## Co0.31Nb0.08Si0.61 glass
ML-r2SCAN meta-GGA results
remark: a learned potential made the glass
material density: 5.8 g/cm³

## Zn0.51Hf0.24Sn0.18In0.07O1.455 glass
ML-r2SCAN+rVV10 results
remark: a learned potential made the glass
material density: 7.1 g/cm³

## amorphous Zr56Ti19Hf13Al12 oxide
ML-r2SCAN+rVV10 results
remark: a learned potential made the glass
material density: 5.6 g/cm³

## amorphous P48Cu28Ti24 oxide
ML-r2SCAN+rVV10 results
remark: a learned potential made the glass
material density: 3.4 g/cm³

## glassy Co0.78B0.19C0.03
ML-r2SCAN meta-GGA results
remark: a learned potential made the glass
material density: 8.3 g/cm³

## amorphous Hf54Nb46 oxynitride with 36% N
ML-r2SCAN+rVV10 results
remark: a learned potential made the glass
material density: 7.7 g/cm³

## amorphous Zr56Hf39Mg5 oxide
ML-r2SCAN+rVV10 results
remark: a learned potential made the glass
material density: 7.0 g/cm³

## amorphous Cu91Zr5Al4 oxide
ML-r2SCAN+rVV10 results
remark: a learned potential made the glass
material density: 5.6 g/cm³

## silicon germanium oxynitride glass (Ge/(Si+Ge) = 0.18, N/(N+O) = 0.54)
ML-r2SCAN+rVV10 results
remark: a learned potential made the glass
material density: 3.1 g/cm³

## amorphous As29Sb16S55
ML-r2SCAN+rVV10 results
remark: a learned potential made the glass
material density: 3.6 g/cm³

## Zr0.6La0.4O1.8 glass
ML-r2SCAN+rVV10 results
remark: a learned potential made the glass
material density: 5.8 g/cm³

## tungsten boron oxynitride glass (B/(W+B) = 0.25, N/(N+O) = 0.08)
ML-r2SCAN+rVV10 results
remark: a learned potential made the glass
material density: 5.2 g/cm³

## glassy Fe0.61Co0.19Ni0.1B0.1
ML-r2SCAN meta-GGA results
remark: a learned potential made the glass
material density: 7.8 g/cm³

## hafnium silicon aluminum zirconium oxynitride glass (Si/(Hf+Si+Al+Zr) = 0.26, Al/(Hf+Si+Al+Zr) = 0.22, Zr/(Hf+Si+Al+Zr) = 0.14, N/(N+O) = 0.09)
ML-r2SCAN+rVV10 results
remark: a learned potential made the glass
material density: 5.9 g/cm³

## amorphous As42In19Al39
ML-r2SCAN+rVV10 results
remark: a learned potential made the glass
material density: 4.8 g/cm³

## Ag0.5Te0.32Se0.18 glass
ML-r2SCAN+rVV10 results
remark: a learned potential made the glass
material density: 7.3 g/cm³